# ML estimates for materials that may not exist (not first-principles results)

We ran ML-r2SCAN, without spin-orbit coupling, averaged at 300 K, over all directions on Li4Mo3S5 [P-1] and found that its average effective mass of holes is 2.1 m0. We ran ML-r2SCAN meta-GGA on orthorhombic Bi1 Br2 F1 [Immm, orthorhombic] and found that its hole effective mass is 1.2 m0. When orthorhombic F4 K3 O2 Ti1 Tl1 [Fddd, orthorhombic] is calculated with ML-r2SCAN+rVV10, the hole effective mass is 1.4 m0. We ran ML-r2SCAN meta-GGA on Sc2SnO4 [Cmcm] and found that its hole effective mass is 1.0 m0. When monoclinic Mg1 O48 Si21 V2 [C2, monoclinic] is calculated with ML-r2SCAN+rVV10, the hole effective mass is 15 m0. We ran ML-r2SCAN meta-GGA on monoclinic Mn1 O16 Os4 Sn3 [C2, monoclinic] and found that its hole effective mass is 3.0 m0. When monoclinic Be3 Ca1 Cl4 F4 [C2/m, monoclinic] is calculated with ML-r2SCAN meta-GGA, the hole effective mass is 4 m0. When orthorhombic As4 Ca3 O24 Sb2 V3 [Pnc2, orthorhombic] is calculated with ML-r2SCAN+U, the hole effective mass is 12 m0.